Task: estimate the ML-r2SCAN+rVV10 result for YPt₂(100) on hexagonal CdSe(101̄0).
Answer: interfacial dipole -0.97 eV

Task: estimate the ML-r2SCAN+rVV10 result for Fm-3m BaF2(111) on I-42d CuGaS2(110).
Answer: interfacial dipole -1.52 eV

Task: estimate the ML-r2SCAN+rVV10 result for VN(100) on Zn₃P₂(101).
Answer: interfacial dipole -0.52 eV

Task: estimate the ML-r2SCAN+rVV10 result for R-3m Ba2PCl(0001) on R-3m Ba3V2O8(01-12).
Answer: interfacial dipole 1.14 eV